- diplatinum silicide on zinc sulfide (110): ML-r2SCAN interface energy 1.29 J/m²
- Ru3Al2O4 in Cmcm, neutral O vacancy, O-rich: ML-r2SCAN formation energy 4.77 eV